# Machine-learning estimates

We ran ML-r²SCAN with hybrid band edges on amorphous Tm0.7Sr0.3O1.35 on 4H-SiC (remark: a learned potential made the glass; this method failed a lab check; 4f levels left out) and found that its CBO (Tm0.7Sr0.3O1.35 relative to 4H-SiC) is -0.19 eV.
We ran ML-r²SCAN with hybrid band edges on a La0.7Y0.3O1.5 gate dielectric on AlGaAs2 (remark: a learned potential made the glass; this method failed a lab check) and found that its CBO (La0.7Y0.3O1.5 relative to AlGaAs2) is 1.24 eV.
When a PO2 gate dielectric on silicon is calculated with ML-r²SCAN with hybrid band edges (remark: a learned potential made the glass; this method failed a lab check), the CBO (PO2 relative to Si) is 4.03 eV.
When amorphous Nb0.8Zr0.2O2.4 on monolayer MoS2 is calculated with ML-r²SCAN with hybrid band edges (remark: a learned potential made the glass; this method failed a lab check), the CBO (Nb0.8Zr0.2O2.4 relative to MoS2) is 0.56 eV.